Compound & Space group & Functional & Bulk modulus [GPa] \\
\hline
ScTa$_2$Al$_3$Ga$_6$Au$_{12}$ & P6$_3$/mmc & ML-DFT-r2SCAN & 133 \\